ML-HSE06 predicts that a (131) slab of CaF$_{4}$Mg (Cmc2$_{1}$) (from the bulk band edges) has an ionization potential of 10.0 eV. ML-r2SCAN predicts that a (110) slab of Ca$_{15}$HgO$_{16}$ (Im$\bar{3}$m) (from the bulk band edges) has an ionization potential of 4.1 eV. ML-r2SCAN+U gives the (01-18) surface of Tb2YMn2Sb3O14 (R-3m) (from the bulk band edges) (remark: 4f levels left out) an ionization potential of 5.0 eV. ML-HSE06 gives a (001) slab of C$_{10}$H$_{4}$Cl$_{4}$N$_{2}$O$_{2}$ (P$\bar{4}$2m) (from the bulk band edges) an ionization potential of 6.5 eV. ML-r2SCAN gives the (10-11) surface of Sr2YSbO6 (R-3) (from the bulk band edges) an ionization potential of 3.9 eV. ML-r2SCAN gives a (010) slab of Ba$_{2}$O$_{5}$Sc$_{2}$ (C2/m) (from the bulk band edges) an ionization potential of 4.0 eV. ML-r2SCAN predicts that the (010) surface of MgGaAlON2 (Cmc21) (from the bulk band edges) has an ionization potential of 5.3 eV. ML-r2SCAN+rVV10 predicts that a (21$\bar{3}$1) slab of HoLiSe$_{2}$ (R$\bar{3}$m) (from the bulk band edges) (remark: 4f levels left out) has an ionization potential of 5.3 eV. ML-r2SCAN gives a (001) slab of Cd$_{2}$OTe (I$\bar{4}$2d) (from the bulk band edges) an ionization potential of 5.2 eV. ML-r2SCAN+rVV10 gives the (110) surface of Li3NpPu2Se6 (C2/m) (from the bulk band edges) an ionization potential of 4.3 eV. ML-HSE06 gives a (10$\bar{1}$4) slab of LaN$_{2}$Sc (R$\bar{3}$m) (from the bulk band edges) an ionization potential of 3.2 eV. ML-HSE06 gives a (001) slab of Ba$_{2}$CuO$_{3}$S$_{6}$Sr$_{4}$Zn (P$\bar{1}$) (from the bulk band edges) an ionization potential of 4.2 eV. ML-r2SCAN gives a (010) slab of O$_{8}$SnTh$_{3}$ (P2/c) (from the bulk band edges) an ionization potential of 6.7 eV. ML-r2SCAN+rVV10 predicts that a (001) slab of Ag$_{2}$SrTe$_{2}$ (Pnma) (from the bulk band edges) has an ionization potential of 4.4 eV. ML-r2SCAN+rVV10 gives a (10$\bar{1}$) slab of Br$_{6}$SbTl$_{3}$ (P2$_{1}$/c) (from the bulk band edges) an ionization potential of 5.8 eV. ML-r2SCAN+rVV10 predicts that a (112) slab of As$_{2}$Mn$_{6}$Te$_{3}$ (Cmme) (from the bulk band edges) has an ionization potential of 4.8 eV. ML-r2SCAN+rVV10 predicts that the (001) surface of C8H4ClN2OTl (P21/c) (from the bulk band edges) has an ionization potential of 5.6 eV. ML-r2SCAN+rVV10 predicts that a (001) slab of Bi$_{2}$OSr$_{4}$ (I4/mmm) (from the bulk band edges) has an ionization potential of 3.8 eV. ML-r2SCAN gives a (100) slab of tetragonal EuO$_{4}$V (I4$_{1}$/amd) (from the bulk band edges) an ionization potential of 7.5 eV. ML-r2SCAN predicts that a (101) slab of SiSr$_{2}$ (Pnma) (from the bulk band edges) has an ionization potential of 2.7 eV. ML-r2SCAN+rVV10 gives a (100) slab of Ba$_{3}$SrTe$_{4}$ (Cmmm) (from the bulk band edges) an ionization potential of 4.6 eV. ML-HSE06 gives the (101) surface of K2Nd4Se2O5 (P1) (from the bulk band edges) (remark: 4f levels left out) an ionization potential of 4.6 eV. ML-HSE06 predicts that a (10$\bar{1}$3) slab of AsCsKNa (P$\bar{3}$m1) (from the bulk band edges) has an ionization potential of 2.2 eV. ML-HSE06 predicts that a (110) slab of Ca$_{3}$Hf$_{2}$O$_{7}$ (Ccce) (from the bulk band edges) has an ionization potential of 6.4 eV. ML-r2SCAN gives the (021) surface of CaTiN2 (Cmce) (from the bulk band edges) an ionization potential of 3.5 eV. ML-r2SCAN gives the (011) surface of CdLa2O4 (Imma) (from the bulk band edges) an ionization potential of 4.2 eV. ML-HSE06 predicts that a (001) slab of Cs$_{2}$GeSi$_{2}$ (Pmma) (from the bulk band edges) has an ionization potential of 2.1 eV. ML-r2SCAN predicts that a (010) slab of Ba$_{2}$CdO$_{6}$W (P2$_{1}$/c) (from the bulk band edges) has an ionization potential of 6.3 eV. ML-r2SCAN gives a (201) slab of Ga$_{3}$O$_{6}$Sc (P2/m) (from the bulk band edges) an ionization potential of 7.6 eV. ML-r2SCAN+rVV10 predicts that a (11$\bar{1}$) slab of Te$_{3}$Tl$_{2}$ (C2/c) (from the bulk band edges) has an ionization potential of 4.7 eV. ML-HSE06 gives a (001) slab of AuBiS$_{2}$ (P2$_{1}$/m) (from the bulk band edges) an ionization potential of 5.8 eV. ML-HSE06 predicts that a (100) slab of RhSbTi (F$\bar{4}$3m) (from the bulk band edges) has an ionization potential of 4.5 eV.